Estimates, from a fitted model

Columns: ML-estimated energy of formation [eV/at.]; ML-estimated hardness [GPa]; ML-estimated bulk modulus [GPa]; ML-estimated linear thermal expansion coefficient [ppm/K]; ML-estimated volume per atom [Å³]
ScCd2F7 is -3.11 2.16 80 15.1 13.00
Mn3Eu2O8 is -2.63 11.1 170 8.7 11.57
Tb5N3 is -1.46 5.4 110 9.5 18.80
EuO0.25S0.75 is -2.63 3.05 65 15.3 24.1
CsInO2 is -1.77 3.28 64 13.9 19.82
arsenic monoxide is -1.04 1.89 16 33.7 17.43
Mo3C2 is -0.15 17.0 330 6.5 11.47
Yb0.71Dy0.29VO4 is -3.14 7.7 140 4.6 13.17
Sr5FeN5 is -0.83 4.29 67 16.7 19.78
Ce4Cr2W9N18 is -0.88 16.3 240 7.2 11.68
Ir0.87Co0.13O2 is -0.88 14.7 280 5.0 10.62
RbTmZnSb2 is -0.72 2.40 32 19.5 30.8
CeCd2 is -0.35 1.69 53 16.7 25.9
Fe2HfW is -0.14 10.6 210 8.2 14.43
Ce0.74La0.26O1.9 is -3.80 7.8 180 11.3 14.00
SnAsF7 is -2.27 1.45 12 29.9 15.65
IrSb is -0.33 5.7 170 8.7 18.86
Nb0.95V0.05C0.996 is -0.71 27.1 300 7.6 11.03
Gd3As8S13 is -0.83 1.70 38 15.1 22.7
ZrGeN2 is -0.98 10.6 150 7.6 13.15
NiSn2 is -0.24 3.73 100 16.0 19.43
PdGeS is -0.53 5.9 120 10.4 17.22
Ga2Rh is -0.57 5.2 140 13.3 15.05
FeCu2SnGeS6 is -0.50 3.08 54 9.7 20.2
Fe3Ge2 is -0.13 5.9 130 15.2 13.12
Rb2Li2TeSO7 is -1.95 2.29 30 27.7 15.75
MnRh3 is -0.20 2.65 210 10.0 13.72
magnesium selenate is -1.67 4.85 62 12.5 12.03
TiGa2 is -0.44 3.97 110 14.3 15.83
SbAs2 is -0.05 1.51 47 13.0 24.2
SrOsSe3 is -0.91 2.65 67 12.7 22.9
NbV3 is -0.07 3.41 170 8.0 14.93